Estimates, from a fitted model

# ML-estimated bulk modulus [GPa]; ML-estimated average volume per atom [Å³ per atom]; ML-estimated melting point T_m [kelvin]; ML-estimated maximum zone-centre phonon frequency [cm^-1]; ML-estimated rigidity [GPa]
GdPd0.5Pt0.5Cu4 130, 14.72, 1386, 276, 47.5
Ba14Ge5O24 75, 17.17, 1970, 757, 37.2
CuFeSeO 64, 16.68, 1160, 522, 22.4
Nb3N2 280, 12.33, 2485, 613, 143
Ba3Ga2Pb3O12 110, 15.21, 1522, 676, 45.7
BaTi4Zn3O12 160, 11.04, 1661, 768, 79
Sm0.85Ce0.15Bi 60, 32.3, 1908, 142, 30.9
CsCaAgF4 45, 18.11, 1013, 437, 17.8
Ce2.02V1.076Al0.7684Zn0.1356 52, 24.4, 1033, 296, 22.6
LaBa0.08Mn0.92O3.15 140, 12.15, 2018, 629, 71
MgTaO2 (No. 166) 220, 10.13, 2289, 595, 133
Ag2CoF12Na3Ru 46, 13.33, 796, 588, 17.0
ZrClMn 70, 18.59, 1408, 290, 38.6
Rb4GaFe2BO8 61, 16.30, 1286, 1058, 22.2
ReNiCoMn (No. 194) 200, 12.34, 1605, 279, 98
KFeP0.66Sb0.34 34, 23.5, 1150, 387, 20.7
TiC0.9212Ag0.0588 230, 10.66, 2835, 695, 170
YSi2Au2 120, 18.05, 1548, 420, 49.5
Ir5I4 54, 24.6, 1203, 250, 25.8
Y4AgSn18Ru12 120, 20.3, 1571, 265, 57
EuSO4 (europium(II) sulfate) 76, 12.63, 1170, 1080, 38.5
LiCaGaN1.6As0.4 90, 13.43, 1511, 628, 74
BaRuF6 43, 14.41, 948, 631, 21.7
GdAl0.96Fe0.04O3 200, 10.39, 2237, 735, 120
V1.5Fe1.5O4 170, 10.23, 1690, 631, 61
Pt17Se15 120, 19.15, 1347, 243, 40.2
YMg3Zn3BO9 130, 11.28, 1798, 992, 58
LuNbAlC 140, 16.25, 2152, 635, 91
La3Cr0.94Ga0.06Se6 68, 24.9, 1667, 248, 30.6
TlMgO3 (No. 14) 140, 11.74, 1552, 606, 64
AlTi6GaC4 160, 12.62, 2367, 677, 125
SmCu11V 120, 13.48, 1205, 295, 45.4